Machine-learning estimates, not calculations

PtCoO2 (11-20) on Ba2ZnBi2 (011) was studied in ML-r2SCAN+rVV10 (remark: this method failed a lab check: work of separation), where its work of separation equals 1.72 J/m².
Nb4N5 (100) on Ni (110) was studied in ML-r2SCAN+rVV10, where its work of separation equals 2.9 J/m².